Machine-learning estimates for real and hypothetical materials (not calculations)

Q: What does ML-r2SCAN+U give for SrCaCoNbO₆ (I4̄m2)?
A: The predicted change in the smallest direct energy gap per unit volumetric strain is -1.3 eV.

Q: What does ML-r2SCAN meta-GGA give for Lu₆TeO₁₂ (R3̄)?
A: The predicted change in the smallest direct energy gap per unit volumetric strain is -3.7 eV.

Q: What does ML-r2SCAN meta-GGA give for Na(AsF₆)F (Pnma)?
A: The predicted change in the smallest direct energy gap per unit volumetric strain is 0.0 eV.

Q: What does ML-r2SCAN+U give for Cs₂Na₄Co₆O₉ (cesium sodium cobalt oxide) (C2/m)?
A: The predicted change in the smallest direct energy gap per unit volumetric strain is -1.6 eV.

Task: estimate the ML-r2SCAN meta-GGA result for Sr₃Y₂WO₉ (strontium yttrium tungsten oxide) (Immm).
Answer: predicted change in the smallest direct energy gap per unit volumetric strain 0.8 eV

Q: What does ML-r2SCAN+U give for WIn₂SnO₆ (tungsten indium tin oxide) (R3)?
A: The predicted change in the smallest direct energy gap per unit volumetric strain is 3.4 eV.

Task: estimate the ML-r2SCAN+rVV10 result for Ge9H6O4Fe (P21/c).
Answer: predicted change in the smallest direct energy gap per unit volumetric strain 0.5 eV

Task: estimate the ML-r2SCAN+rVV10 result for FeF₅ (iron fluoride) (C2/c).
Answer: predicted change in the smallest direct energy gap per unit volumetric strain 0.4 eV

Task: estimate the ML-r2SCAN+rVV10 result for Ba₂ThMnSe₅ (barium thorium manganese selenide) (R3̄m).
Answer: predicted change in the smallest direct energy gap per unit volumetric strain 2.7 eV

Task: estimate the ML-r2SCAN+rVV10 result for C₃₈H₂₄Rh₂N₆O₁₀ (P1̄).
Answer: predicted change in the smallest direct energy gap per unit volumetric strain 0.2 eV

Q: What does ML-r2SCAN meta-GGA give for Ag6TeOF2 (P1)?
A: The predicted change in the smallest direct energy gap per unit volumetric strain is 0.2 eV.

Q: What does ML-r2SCAN+rVV10 give for BeMg₂Te₃ (beryllium magnesium telluride) (R3m)?
A: The predicted change in the smallest direct energy gap per unit volumetric strain is 0.2 eV.